These calculated values have been blurred a little, so none is exact

| compound | case | method | result |
|---|---|---|---|
| cubic AlAs | C replacing an As atom paired with Si on the Al site | approximate HSE06 | complex binding energy with E_F at the conduction band's bottom 0.15 eV |
| silicon | extra H atom between lattice sites directly beside substitutional Ge on the Si site | approximate HSE06 | binding energy (positive if they attract) (between neutral defects) 0.2 eV |